Estimates for ideal, clean interfaces

Ir<sub>3</sub>Si(001) [I4/mcm] deposited on CdAs<sub>2</sub>O<sub>6</sub>(10-10) [P-31m] by estimated r²SCAN+rVV10 (remark: this method failed a lab check: work of separation) => ideal work of separation 2.47 J m-2